Estimated by a model fitted to DFT

We ran ML-predicted HSE06 hybrid DFT on interstitial Mn next to interstitial Mn in diamond cubic Si in Fd-3m (remark: shallow levels aren't counted) and found that its ε(0/+1) − E<sub>v</sub> is 0.87 eV.

When Zn on the Al site adjacent to Zr on the Al site (Zn<sub>Al</sub>–Zr<sub>Al</sub>) in wurtzite AlN in P6<sub>3</sub>mc is calculated with ML-estimated HSE06 hybrid DFT, the association energy (neutral defects, positive means attraction) is 4.36 eV.

We ran estimated HSE06 hybrid DFT on C on the O site adjacent to a vacant O site (C<sub>O</sub>–Va<sub>O</sub>) in rhombohedral AlLaO<sub>3</sub> in R-3c and found that its association energy ((C<sub>O</sub>–Va<sub>O</sub>)<sup>0</sup> from C<sub>O</sub><sup>-2</sup> + Va<sub>O</sub><sup>+2</sup>, positive means attraction) is 1.38 eV.

When Fe on the Hf site adjacent to Ga on the Hf site (Fe<sub>Hf</sub>–Ga<sub>Hf</sub>) in ordered Hf<sub>0.5</sub>Zr<sub>0.5</sub>O<sub>2</sub> in Pc (an ordered alloy) is calculated with ML-estimated HSE06 hybrid DFT (remark: shallow levels aren't counted), the ε(−1/0) − E<sub>v</sub> is 1.1 eV.